Machine-learning estimates for real and hypothetical materials (not simulated directly):

Within ML-DFT (r2SCAN), AuIrNi2Si2 [P4mm, No. 99] is found to have a spin-orbit-corrected cohesive energy E_coh of 5.24 eV per atom.
Within ML-DFT (r2SCAN), K5SiP3 [P21/c] is found to have a transverse speed of sound of 2.50 km/s.